Learned estimates of DFT results for known or invented materials:

Rb2In4O7 (space group P-31m)
functional: ML-r2SCANh
static dielectric constant: 10.5

ScIn2(010) (space group Cmmm)
functional: an ML model of the study of adsorption in HSE06+D4 (starting from r2SCAN's structures)
adsorption energy of O by HSE06+D4: -1.72 eV

MgPd6Pb (space group P4/mmm)
functional: ML-DFT (r2SCAN)
shear modulus: 38.8 GPa

CuPd(110) on TiO2-ended BaTiO3(001) (cubic perovskite structure)
functional: ML-r2SCAN+rVV10 with HSE06 band edges
electron barrier: 0.25 eV